Estimates from a network trained on simulations (not calculations):

amorphous SiO<sub>2</sub>/HfO<sub>2</sub> interface modified by an oxide layer of 75 at.% Sr and 25 at.% Tc on a cation basis / ML-r²SCAN (remark: a learned potential made the glass; this method failed a lab check; the HfO2 is largely crystalline) / ΔV<sub>th</sub> -0.868 V
amorphous SiO<sub>2</sub>/HfO<sub>2</sub> interface modified by an oxide layer of 75 at.% Ba and 25 at.% U on a cation basis / ML-r²SCAN (remark: a learned potential made the glass; this method failed a lab check; the HfO2 is largely crystalline) / ΔV<sub>th</sub> -0.906 V